Rough figures, taken from calculations and perturbed at random.

Note that the approximate PBE0 transition level above valence band (-1/-2) for the germanium-titanium pair (Ge<sub>Al</sub>–Ti<sub>Al</sub>) in wurtzite aluminium nitride is about 5.59 eV.
For the transition level above valence band (+2/+1) for the scandium-tungsten pair (Sc<sub>Hf</sub>–W<sub>Hf</sub>) in monoclinic hafnium dioxide (P2<sub>1</sub>/c, no. 14), the approximate PBE0 value is 0.4 eV.
Property: transition level above valence band (+1/-1); system: the fluorine-strontium pair (F<sub>O</sub>–Sr<sub>Hf</sub>) in ordered Hf<sub>0.5</sub>Zr<sub>0.5</sub>O<sub>2</sub> (Pc, no. 7, ordered mixed crystal) (remark: the host may rearrange around F_O–Sr_Hf(+1)); approximate PBE0 value: about 1.02 eV.
The short answer is that the approximate DFT-r2SCAN transition level above valence band (-2/-3) for a vacancy of C next to interstitial H in C (Fd-3m) (remark: v_C–H_i(-3) may not be converged) is 4.83 eV.
If you need the transition level above valence band (0/-1) for the carbon-chlorine pair (C<sub>O</sub>–Cl<sub>O</sub>) in α-aluminium oxide (R-3c, no. 167) (remark: C_O–Cl_O(-1) has rearranged away from the named sites), approximate PBE0 gives 4.63 eV.
Q: What is the approximate DFT-r2SCAN transition level above valence band (+3/+2) for the gallium-vacancy pair (Ga<sub>Al</sub>–V<sub>Al</sub>) in α-aluminium oxide (remark: Ga_Al–v_Al(+3) can rearrange into a lower defect; Ga_Al–v_Al(+2) can rearrange into a lower defect; Ga_Al–v_Al can rearrange into a lower defect)? A: about -0.76 eV.
For the nitrogen-titanium pair (N<sub>O</sub>–Ti<sub>Mg</sub>) in periclase (magnesia), the approximate DFT-HSE06 transition level above valence band (0/-1) is about 5.94 eV.
Density functional theory with approximate DFT-HSE06 puts the transition level above valence band (0/-1) for the arsenic-hydrogen pair (As<sub>B</sub>–H<sub>i</sub>) in c-boron monoarsenide at about 1.5 eV.
Evaluating the transition level above valence band (+2/+1) for Sn on Ga's site next to Zn on Ga's site in β-Ga2O3 (C2/m) with approximate DFT-HSE06 gives 0.20 eV.
Evaluating the transition level above valence band (-1/-2) for the boron-carbon pair (B<sub>C</sub>–C<sub>i</sub>) in diamond (carbon) with approximate DFT-HSE06 gives about 5.08 eV.
This section concerns the phosphorus-vacancy pair (P<sub>Si</sub>–V<sub>Si</sub>) in HfSiO<sub>4</sub> (hafnium orthosilicate) (I4<sub>1</sub>/amd, no. 141) (remark: P_Si–v_Si(+1) can rearrange into a lower defect; P_Si–v_Si can rearrange into a lower defect), whose transition level above valence band (+1/0) in approximate DFT-HSE06 is about 2.2 eV.
